Machine-learning estimates for materials that may not exist (not simulated directly)

When the (101̄3) surface plane of CsLiCeCl₆ (P3̄1c, #163) is calculated with ML-r2SCAN+rVV10, the surface energy is 0.2 J/m².

We ran ML-r2SCAN+U+rVV10 on FeSbO₃ (R3m, #160) and found that its formation energy is -1.5 eV per atom.

When the 1L-PtSe₂/Td-MoTe₂ interface is calculated with ML-r2SCAN+rVV10, the unrelaxed work of separation is 0.3 J/m².

We ran ML-r²SCAN on Ni₃B/CdZnTe₂(001) and found that its interface energy is 1.3 J/m².

When palladium dissolved at low concentration in bcc W is calculated with ML-r²SCAN, the heat of solution from its element is 1.5 eV.

We ran ML-r²SCAN on Mg₄PdAg (P4/mmm, #123) and found that its bulk modulus is 60 GPa.

When amorphous aluminum boron silicon oxynitride (B/(Al+B+Si) = 0.36, Si/(Al+B+Si) = 0.06, N/(N+O) = 0.48) is calculated with ML-r²SCAN (remark: a learned potential made the glass), the static dielectric constant is 8.

When CaO₂H₂(0001) on top of trigonal GeO₂(101̄1) is calculated with ML-r2SCAN+rVV10 with HSE06 band edges, the valence offset (film less substrate) is 1.6 eV.

We ran ML-r2SCAN with HSE06 band edges on Ni on H's site in C9H18N4O2 (P-1) (remark: further charges may be stable) and found that its transition level above valence band (+1/0) is 1.6 eV.

When a nitrogen-for-selenium substitution in Si₂SeS₃ (Cm, #8) is calculated with ML-r2SCAN+rVV10 with HSE06 band edges (remark: further charges may be stable), the transition level above valence band (0/-1) is 1.2 eV.

We ran ML-r2SCAN with HSE06's shift on amorphous Se₀.₅₆Hf₀.₂₉Te₀.₁₅ (remark: a learned potential made the glass; this method failed a lab check) and found that its predicted Tauc gap is 1.8 eV.

When amorphous Ta42Al31Hf27 oxide is calculated with ML-r2SCAN+rVV10 (remark: a learned potential made the glass), the density is 7.2 g/cm³.

We ran ML-HSE06 on a phosphorus-on-gallium antisite in Ga₇InP₈ (F4̄3m, #216) (remark: further charges may be stable) and found that its transition level above valence band (0/-1) is 1.9 eV.

When Ni₇Se₄ (Cmm2, #35) is calculated with ML-r²SCAN, the predicted band gap is 0.0 eV.

We ran ML-r2SCAN+rVV10 on the (010) surface plane of Y₅Bi₄Te (Immm, #71) and found that its work function is 3.5 eV.

When CoPSe₃ (Pnma, #62) (temperature: 300) is calculated with ML-r2SCAN+rVV10, the mean lattice thermal conductivity with one isotope of each element at 300 K by the Boltzmann equation in r2SCAN is 4 W/(m K).

We ran ML-r²SCAN on amorphous Si34Ge32Se34 (remark: a learned potential made the glass) and found that its static dielectric constant is 14.

We ran ML-HSE06 on the (110) surface plane of Sr₂Fe₃O₃S₂ (Pbam, #55) (from the bulk band edges) and found that its ionization energy is 4.7 eV.

When amorphous P₀.₈₈Te₀.₀₇In₀.₀₅ is calculated with ML-r²SCAN (remark: a learned potential made the glass), the static dielectric constant is 14.

We ran ML-r2SCAN+rVV10 on the (100) surface plane of Sr₅Sn₂As₆ (Pbam, #55) and found that its ionization energy is 3.0 eV.

When La₆Co₂Al (Immm, #71) is calculated with ML-r²SCAN, the predicted band gap is 0.0 eV.

We ran ML-r2SCAN+rVV10 with HSE06 band edges on a film of TiN(100) on Cu₂MgSiSe₄(110) (remark: this method failed a lab check) and found that its electron barrier is 0.5 eV.

When a film of Ca(110) on SrSiO₃(101̄) is calculated with ML-r2SCAN+rVV10 with HSE06 band edges (remark: this method failed a lab check), the electron barrier is 0.8 eV.

We ran ML-r2SCAN+rVV10 on monolayer HfSe2 on Cd(10-10) and found that its unrelaxed work of separation is 0.4 J/m².

When the (100) surface plane of Li₂MgZn₄SiBr₈ (I4̄m2, #119) is calculated with ML-r2SCAN+rVV10, the surface energy is 0.3 J/m².

When bilayer Nb2PdS6 is calculated with ML-r2SCAN+rVV10 (remark: this method failed a lab check), the work of separation is 0.35 J/m².

We ran ML-HSE06 on the (010) surface plane of Ba₄Zr₃O₁₀ (Fmm2, #42) (from the bulk band edges) and found that its ionization energy is 4.7 eV.

When WGe2 on SiGe(001) is calculated with ML-r²SCAN, the interface energy is 1.2 J/m².

We ran ML-r²SCAN on Heusler ScNi₂Ga and found that its phonon-limited resistivity at 300 K is 20 μΩ cm.

When In0.875Ga0.125As/In0.25Al0.1875Ga0.5625As on In0.8125Al0.1875As(001) is calculated with ML-HSE06+SOC (remark: this method failed a lab check), the hole barrier from the first layer into the second is -0.1 eV.

We ran ML-r2SCAN+rVV10 on monolayer GeS on IrO2(110) and found that its unrelaxed work of separation is 2.8 J/m².

We ran ML-r2SCAN with hybrid band edges, after melting in r2SCAN on 4H-SiC covered by a-Mg₀.₆Hf₀.₄O₁.₄ (remark: this method failed a lab check) and found that its electron barrier is 0.5 eV.